# ML estimates for known or invented materials

Li4InOsO6 (C2), (001) surface, from the bulk band edges | ML-r2SCAN meta-GGA | ionization potential (IP): 3.85 eV
Ac₆SnS₁₁ (Amm2, No. 38), (001) face, from the bulk band edges | ML-HSE06 hybrid DFT | ionization potential (IP): 5.63 eV
barium sulfide (P4₂/mmc, No. 131), (101) face, from the bulk band edges | ML-r2SCAN meta-GGA | ionization potential (IP): 4.33 eV
Ti₂SiO₆ (C2/c, No. 15), (110) face, from the bulk band edges | ML-HSE06 hybrid DFT | ionization potential (IP): 8.74 eV